KPaV₂O₈ (potassium protactinium vanadium oxide) in P3̄m1, no. 164 was studied in ML-r2SCANh, of the electrons alone, at long wavelengths, where its birefringence equals 0.11.
Cu₂ZnSiSe₃Te in Cm, no. 8 was studied in ML-r2SCAN meta-GGA, where its birefringence equals 0.12.